Machine-learning estimates, not calculations

ML-estimated HSE06 run on alpha-Al2O3 (space group R-3c), vacancy of O next to interstitial Mn (remark: shallow levels aren't counted) finished: double donor level (+/2+) above Ev = 3.69 eV
ML-estimated HSE06 run on monoclinic hafnium(IV) oxide, complex of interstitial nitrogen and interstitial nitrogen (remark: shallow levels aren't counted) finished: transition level (2+/4+) above Ev = 1.18 eV
ML-predicted HSE06 run on molybdenite (moly disulfide) (space group #194), complex of interstitial copper and interstitial hydrogen (remark: shallow levels aren't counted) finished: transition level (0/2+) above Ev = 0.32 eV
surrogate HSE06 run on alpha-quartz SiO2 (space group P3221), S on O's site next to Y on Si's site (remark: shallow levels aren't counted) finished: double donor level (+/2+) above Ev = 1.41 eV
surrogate HSE06 run on aluminium nitride, complex of a magnesium dopant on an aluminum site and interstitial carbon (remark: shallow levels aren't counted) finished: donor level (0/+) above Ev = 2.23 eV
ML-predicted HSE06 run on wurtzite GaN (space group P63mc), Cd on Ga's site next to Hf on Ga's site (remark: shallow levels aren't counted) finished: donor level (0/+) above Ev = 0.07 eV
ML-predicted HSE06 run on 4H-carborundum, complex of a chromium dopant on a silicon site and interstitial hydrogen (remark: shallow levels aren't counted) finished: donor level (0/+) above Ev = 1.56 eV
ML-HSE06 run on ordered Hf₀.₅Zr₀.₅O₂ (space group #7), complex of a nitrogen dopant on an oxygen site and interstitial copper, ordered alloy phase (remark: shallow levels aren't counted) finished: donor level (0/+) above Ev = 2.52 eV
ML-estimated HSE06 run on β-gallium sesquioxide (space group #12), complex of a gallium vacancy and interstitial copper (remark: shallow levels aren't counted) finished: donor level (0/+) above Ev = 1.15 eV
ML-HSE06 run on cubic scandium sesquioxide (space group #206), complex of a boron dopant on a scandium site and a fluorine dopant on an oxygen site (remark: shallow levels aren't counted) finished: transition level (3-/-) above Ev = 5.53 eV
ML-estimated HSE06 run on diamond cubic Si (space group Fd-3m), O on Si's site next to interstitial Ni (remark: shallow levels aren't counted) finished: donor level (0/+) above Ev = 0.33 eV
estimated HSE06 run on c-diindium trioxide, complex of a molybdenum dopant on an indium site and an yttrium dopant on an indium site (remark: shallow levels aren't counted) finished: triple donor level (2+/3+) above Ev = 1.63 eV
estimated HSE06 run on magnesium monoxide, complex of a niobium dopant on a magnesium site and interstitial sodium (remark: shallow levels aren't counted) finished: triple donor level (2+/3+) above Ev = 3.22 eV
surrogate HSE06 run on sinoite (disilicon dinitride oxide), complex of a calcium dopant on a silicon site and interstitial hydrogen (remark: shallow levels aren't counted) finished: acceptor level (-/0) above Ev = 1.51 eV
ML-HSE06 run on monoclinic zirconium(IV) oxide (space group #14), oxygen divacancy (remark: shallow levels aren't counted) finished: double donor level (+/2+) above Ev = 3.76 eV
estimated HSE06 run on alpha-quartz GeO2 (space group P3121), Al on Ge's site next to interstitial Cr (remark: shallow levels aren't counted) finished: double donor level (+/2+) above Ev = 0.06 eV
ML-estimated HSE06 run on 2H-WS2 (space group P63/mmc), Mo on W's site next to Si on W's site (remark: shallow levels aren't counted) finished: double acceptor level (2-/-) above Ev = 0.79 eV
estimated HSE06 run on h-boron nitride, complex of a carbon dopant on a nitrogen site and a germanium dopant on a boron site (remark: shallow levels aren't counted) finished: donor level (0/+) above Ev = 0.79 eV